Surrogate-model predictions

formula  symmetry  case  functional  result
Cu  Fm-3m  vanadium migration by the vacancy mechanism, fcc, on Cu's site, paired with a vacancy of Cu  surrogate DFT (r2SCAN)  migration barrier 0.76 eV
ZrO2  -  Ga on the Zr site paired with a Zr vacancy with charge -5, tetragonal  ML-predicted r2SCAN  energy barrier for diffusion (excluding formation) 2.59 eV